Machine-learning estimates, not calculations

Q: What does ML-r²SCAN+rVV10 give for YCu5 (0001) [P6/mmm] on a B13C2 (0001) [R-3m] substrate?
A: The work of separation per unit area is 3.95 J m⁻².

Q: What does ML-r²SCAN+rVV10 give for ZrB12 (111) [Fm-3m] on a TaNi2 (110) [I4/mmm] substrate?
A: The work of separation per unit area is 5.45 J m⁻².

Task: estimate the ML-r²SCAN+rVV10 result for NiWO4 (120) [P2/c] on a BaPdS2 (010) [Cmcm] substrate.
Answer: work of separation per unit area 0.92 J m⁻²

Q: What does ML-r²SCAN+rVV10 give for YRh2 (110) [Fd-3m] on a B6As (10-11) [R-3m] substrate (remark: this method failed a lab check: work of separation)?
A: The work of separation per unit area is 3.97 J m⁻².

Q: What does ML-r²SCAN+rVV10 give for P63/mmc Nd(0001) on Fm-3m KCl(100) (remark: this method failed a lab check: work of separation)?
A: The work of separation per unit area is 0.23 J m⁻².

Task: estimate the ML-r²SCAN+rVV10 result for WSi2 (001) [I4/mmm] on an AgBr (100) [Fm-3m] substrate (remark: this method failed a lab check: work of separation).
Answer: work of separation per unit area 1.17 J m⁻²

Q: What does ML-r²SCAN+rVV10 give for I41/a BaMoO4(001) on Fd-3m Co3O4(100)?
A: The work of separation per unit area is 1.46 J m⁻².

Q: What does ML-r²SCAN+rVV10 give for Ca (100) [Fm-3m] on a HfW2 (100) [Fd-3m] substrate?
A: The work of separation per unit area is 2.55 J m⁻².

Task: estimate the ML-r²SCAN+rVV10 result for NiGe (001) [Pnma] on a SrCO3 (100) [Pnma] substrate (remark: this method failed a lab check: work of separation).
Answer: work of separation per unit area 0.64 J m⁻²

Task: estimate the ML-r²SCAN+rVV10 result for Ti (0001) [P63/mmc] on a KF (100) [Fm-3m] substrate (remark: this method failed a lab check: work of separation).
Answer: work of separation per unit area 0.66 J m⁻²

Q: What does ML-r²SCAN+rVV10 give for Li (100) [Im-3m] on a CrSb (0001) [P63/mmc] substrate?
A: The work of separation per unit area is 1.75 J m⁻².

Task: estimate the ML-r²SCAN+rVV10 result for TaRu (101) [P4/mmm] on a TaB (001) [Cmcm] substrate.
Answer: work of separation per unit area 4.9 J m⁻²